Values estimated by a neural network for possibly hypothetical materials (not first-principles results)

We ran ML-HSE06 hybrid DFT on ZnCu2SiTe2S2 (space group P1, no. 1) and found that its predicted bandgap is 1.9 eV.
We ran ML-r²SCAN+rVV10 on C2H12Cr4HgN6 (space group C2/c, no. 15) and found that its hole effective mass is 7 mₑ.
We ran ML-HSE06 hybrid DFT on ThPbTl2S4 (space group P2/m, no. 10) and found that its predicted bandgap is 1.7 eV.
When Sb2Si2O7 (space group Fdd2, no. 43) is calculated with ML-r²SCAN, quasi-harmonic to first order, the r²SCAN orientation-averaged coefficient of linear thermal expansion at room temperature is 6 10⁻⁶/K.
When Sb2Te2Se(0001) deposited on LaBO3(100), lattice match 2 is calculated with ML-r²SCAN+rVV10 with HSE06 band edges, the valence band offset of Sb2Te2Se with respect to LaBO3 is 2.4 eV.
When the Co(10-10)/monolayer PtSe2 contact is calculated with ML-r²SCAN+rVV10, the unrelaxed work of separation W_sep is 1.6 J/m^2.
When a-SiO2/(Be,Yb)O_x/a-HfO2 (Be:Yb = 75:25 in the interlayer) is calculated with ML-r2SCAN meta-GGA (remark: a learned potential made the glass; this method failed a lab check; the HfO2 is largely crystalline), the V_th shift is -0.01 V.
When Ge on S's site in KPrCdS3 (space group R3m) (in the growth that favours it most) is calculated with ML-r²SCAN with HSE06 band edges (remark: further charges may be stable), the E_form (E_F at midgap) is 2.5 eV.